Rough figures, taken from calculations and perturbed at random

alpha-Al2O3 [R-3c], N on O's site next to N on O's site by approximate HSE06 => ε(-1/0) − Ev 3.53 eV
monoclinic ZrO2 [P21/c], pair made of interstitial hydrogen and oxygen-site nitrogen by approximate HSE06 => ε(0/+2) − Ev 1.78 eV
anatase TiO2 [I41/amd], Nb on Ti's site next to a vacancy of Ti by approximate HSE06 => Eb for Fermi level at the conduction band minimum (positive = bound) 0.82 eV
cubic Y2O3, pair made of an yttrium vacancy and yttrium-site zirconium by approximate HSE06 (remark: the host may rearrange around Zr_Y–v_Y(+2); the host may rearrange around Zr_Y–v_Y(+1)) => Ec − ε(+1/+2) 4.64 eV
CdTe, La_i diffusion, triply positive by approximate r2SCAN (remark: The lowest form's or the saddle's largest moves, in the smaller cell and then in HSE06, add up to over 0.8 Å, so HSE06's value is less sure) => migration energy (Em) for three-dimensional transport 0.97 eV
polar orthorhombic HfO2 [Pca21], pair made of an oxygen self-interstitial and hafnium-site zirconium by approximate HSE06 (remark: the host may rearrange around Zr_Hf–O_i(+2); the host may rearrange around O_i(+2)) => Eb for Zr_Hf× + O_i•• ⇌ (Zr_Hf-O_i)•• (positive = bound) -0.05 eV
4H-SiC [P63mc], pair made of interstitial oxygen and silicon-site scandium by approximate HSE06 => Eb for Sc_Si× + O_i× ⇌ (Sc_Si-O_i)× (positive = bound) 2 eV
ordered Hf0.5Zr0.5O2 [Pc], pair made of hafnium-site gallium and oxygen-site carbon, ordered mixed crystal by approximate HSE06 => ε(-3/+1) − Ev 4.03 eV